Machine-learning estimates, not calculations

Compound & Method & Work of separation per unit area [J/m²] \\
\hline
NaCl-type LiI (100) on cubic RbBr (100) & ML-predicted r2SCAN+rVV10 & 0.2 \\